Surrogate-model predictions

* Fm-3m TbAs(100)/P2_1/m HfSe3(001) interface: estimated r2SCAN+rVV10 (remark: this method failed a lab check: work of separation) work of separation 0.58 J/m²